Predictions of a model fitted to DFT for known or invented materials (not simulated directly):

We ran ML-r2SCAN meta-GGA on ZrFe3Al2 (P6mm) and found that its optical absorption per unit volume of a small spherical particle in water between 700 and 1350 nm is 4.61 μm²/μm³.
When BaLaZn₁₀ (Pmmm) is calculated with ML-r2SCAN meta-GGA, the optical absorption per unit volume of a small spherical particle in water between 700 and 1350 nm is 4.50 μm²/μm³.
When MgPdC (Pmmn) is calculated with ML-r2SCAN meta-GGA, the optical absorption per unit volume of a small spherical particle in water between 700 and 1350 nm is 8.02 μm²/μm³.
When CoPtAs (Pmn2₁) is calculated with ML-r2SCAN meta-GGA, the optical absorption per unit volume of a small spherical particle in water between 700 and 1350 nm is 4.01 μm²/μm³.